Source of all values: a machine-learned model estimating the named method's output, not calculations or measurements. Some random noise has been added.

Surrogate DFT (r2SCAN) | an extra Sc atom between lattice sites at an interface site in the TiSi2/Ge(001) stack (remark: an idealized interface) | segregation energy per dopant atom | about -2.05 eV
For Os(0001) on YF3(001) with 0.86 ML of S trapped beneath the film (remark: not checked against measurements), the relaxed work of separation (impurity left on the energetically preferred surface) at the surrogate DFT (r2SCAN) level of theory is about 0.0 J m⁻².
[surrogate r²SCAN+rVV10] The work of separation after relaxation for the Ag(111)-on-LaOBr(001) interface carrying S at a coverage of 0.96 ML (remark: this method failed a lab check: a work of adhesion's change between two substrates) is 0.49 J m⁻².
Result for the nearest-neighbour pair of the In-on-Mo substitution and one Zr atom adsorbed on the sheet in ML MoS2, surrogate hybrid DFT (HSE06) level, neutral-pair binding energy: about 2.4 eV.
Modelling Cᵢ-Ga_Ge in tetragonal germanium dioxide with surrogate hybrid DFT (HSE06), one finds that the pairing energy for neutral pair from neutral constituents (positive means attraction) is 2.4 eV.
As for the Ba-Zr pair (Ba_Ce–Zr_i) in ceria (CeO2) (Fm-3m, #225), the binding energy (energy released on pairing) for neutral defects with surrogate hybrid DFT (HSE06) comes out at 3.54 eV.
[surrogate hybrid DFT (HSE06)] The binding energy of the complex (positive = bound) for neutral pair from neutral constituents for a complex of a vacancy on the Ga sublattice and Ag in an interstitial position in monoclinic IGZO (InGaZnO4) (P2/m, chemically ordered alloy) is about 6.2 eV.
